Surrogate-model predictions for real and hypothetical materials (not calculations).

With ML-r2SCANh, we obtain for monoclinic Pb3Sr2O8 (C2/m) an optical permittivity ε_opt of 3.95. With ML-r2SCAN meta-GGA, we obtain for monoclinic LiNaCl4 (P2_1/c) an electronic dielectric permittivity ε_el (r2SCAN meta-GGA) of 3.23. With ML-r2SCAN meta-GGA, we obtain for hexagonal In2BaP2 (P6_3/mmc) an electronic dielectric permittivity ε_el (r2SCAN meta-GGA) of 10.9. Calculations on cubic PuY2Te2O9 (I2_13) with ML-r2SCAN meta-GGA yield an optical permittivity ε_opt of 4.67. Calculations on tetragonal RbGe4BSe10 (I-4) with ML-r2SCAN meta-GGA yield an electronic dielectric permittivity ε_el (r2SCAN meta-GGA) of 4.94. With ML-HSE06, on the structure from r2SCAN, we obtain for orthorhombic HgCd2Zr6O15 (Cmcm) an ion-clamped dielectric constant from the HSE06 hybrid functional of 4.28. Calculations on Ba3HCIO4 (P-1) with ML-HSE06 hybrid DFT yield an optical permittivity ε_opt of 3.23. With ML-HSE06 hybrid DFT, we obtain for monoclinic AlLa2N3 (C2/c) an optical permittivity ε_opt of 6.72. With ML-r2SCANh, we obtain for triclinic PdBi8Si7O28 (P1) an optical permittivity ε_opt of 4.48. With ML-r2SCAN meta-GGA, we obtain for monoclinic LiSbAt4 (C2/m) an electronic dielectric permittivity ε_el (r2SCAN meta-GGA) of 8.5. With ML-r2SCAN and r2SCAN+rVV10, we obtain for trigonal Au3RbS2 (P-3m1) an optical permittivity ε_opt of 5.85. With ML-r2SCAN and r2SCAN+rVV10, we obtain for Cs2LiScCl6 (R-3m) an optical permittivity ε_opt of 2.95. With ML-HSE06 hybrid DFT, we obtain for orthorhombic Ag3Re5Tl2O10F20 (P2_12_12) an optical permittivity ε_opt of 2.71. With ML-r2SCAN meta-GGA, we obtain for monoclinic LaCd3Ir2N4F5 (Cm) an electronic dielectric permittivity ε_el (r2SCAN meta-GGA) of 6.39. With ML-r2SCAN+U, we obtain for orthorhombic Ni2Sc2La2Ba2Te3O16 (Cmc2_1) an optical permittivity ε_opt of 4.64. With ML-r2SCAN and r2SCAN+rVV10, we obtain for monoclinic ZnCuYP2 (P2_1/c) an optical permittivity ε_opt of 14.8.